ML-r2SCAN meta-GGA predicts that Ag alloyed with Tl (T = 800 K) has a free energy of grain boundary segregation of -0.23 eV.

ML-r²SCAN+U gives a (001)-oriented surface of Mg<sub>2</sub>S<sub>4</sub>Si [Pnma, no. 62] (from the bulk band edges) an IP of 6.82 eV.

ML-r²SCAN+rVV10 with HSE06 band edges gives TiW (111) [bcc (111)] on hexagonal CdSe (0001)A (remark: this method failed a lab check) a φ<sub>Bn</sub> of -0.18 eV.

ML-r2SCAN meta-GGA gives a (20-21)-oriented surface of CsF<sub>6</sub>NaSi [P312, no. 149] a specific surface energy of 0.25 J m-2.

ML-HSE06 hybrid DFT predicts that AcClFI [R3m, no. 160] has an estimated bandgap energy of 4.74 eV.

ML-r2SCAN meta-GGA predicts that a dilute Mo solute in fcc gallium has a solution enthalpy referenced to the pure solute element of 0.18 eV.

ML-HSE06 with spin–orbit coupling gives GaAs<sub>0.375</sub>P<sub>0.5</sub>Sb<sub>0.125</sub>/Hg<sub>0.5</sub>Zn<sub>0.3125</sub>Cd<sub>0.0625</sub>Mg<sub>0.125</sub>S on a (001) GaAs substrate (remark: this method failed a lab check) a hole barrier from the first layer into the second layer of 1.05 eV.

ML-r²SCAN+rVV10 gives the PdSi (011)/Cr (110) interface (remark: this method failed a lab check) a work of separation (WoS) of 3.46 J m-2.

ML-HSE06 hybrid DFT predicts that CaNa<sub>4</sub>Sb<sub>2</sub> [R-3m, no. 166] has an estimated bandgap energy of 1.32 eV.

ML-r2SCAN meta-GGA gives a (151)-oriented surface of CZnZr<sub>3</sub> [Cmmm, no. 65] an electron work function of 3.42 eV.

ML-r²SCAN+rVV10 with HSE06 band edges gives TiGa<sub>3</sub> (112) on CdF<sub>2</sub> (110) (remark: this method failed a lab check) a φ<sub>Bn</sub> of 0.21 eV.

ML-r2SCAN meta-GGA gives a (111)-oriented surface of Al<sub>3</sub>Sr [Pm-3m, no. 221] an electron work function of 3.25 eV.

ML-r²SCAN with HSE06 band edges predicts that a phosphorus-on-sulfur substitution in platinum(II) sulfide (PtS) [P4<sub>2</sub>/m, no. 84] (remark: further charges may be stable) has a (+/0) CTL above the VBM of 0.36 eV.

ML-r²SCAN with HSE06 band edges predicts that Mo on Ti's site in Pb2ZrTiO6 [R3m] (remark: further charges may be stable) has a (0/-) CTL above the VBM of 3.12 eV.

ML-r²SCAN+rVV10 with HSE06 band edges predicts that PtSi (100) on Cu<sub>3</sub>VS<sub>4</sub> (110) (remark: this method failed a lab check) has a φ<sub>Bn</sub> of 0.89 eV.

ML-r2SCAN meta-GGA predicts that the (010) surface of Ti5AuZn6 [Immm] has a specific surface energy of 1.72 J m-2.

ML-r2SCAN meta-GGA gives Tc2SnSiAs2 [Cm] a bulk modulus B of 146 GPa.

ML-r²SCAN and r²SCAN+rVV10 predicts that CaTe2 [I4/mcm] has an optical dielectric constant of 9.2.

ML-r²SCAN+rVV10 predicts that amorphous Ti<sub>25.1</sub>Nb<sub>4.3</sub>Sc<sub>2.3</sub>Zr<sub>1.3</sub>O<sub>67</sub> (remark: a learned potential made the glass) has a Young modulus of 119 GPa.

ML-r2SCAN meta-GGA gives Al and Bi on each other's sites in YBi2AlO6 [R3, No. 146] (charge: 0) an E<sub>f</sub> (close antisite pair) of 2.46 eV.

ML-r²SCAN+rVV10 with HSE06 band edges predicts that C2/m Ni3Sn4(001) on Pmc21 AlGaN2(100) [wurtzite (11-20)], fit 4 (remark: this method failed a lab check) has a φ<sub>Bn</sub> of 2.02 eV.

ML-r2SCAN meta-GGA predicts that Au<sub>2</sub>Cu<sub>5</sub>Ga<sub>4</sub>Ru<sub>2</sub> [Pm, no. 6] has an estimated bandgap energy of 0.00 eV.

ML-r²SCAN+rVV10 predicts that MgSc5Se8 [F-43m] has an estimated bandgap energy of 0.00 eV.

ML-HSE06 with spin–orbit coupling predicts that Zn<sub>0.25</sub>Mg<sub>0.75</sub>S<sub>0.5625</sub>Se<sub>0.4375</sub>/Hg<sub>0.625</sub>Cd<sub>0.3125</sub>Mg<sub>0.0625</sub>S on a (110) Ge substrate (remark: this method failed a lab check) has a hole barrier from the first layer into the second layer of -0.82 eV.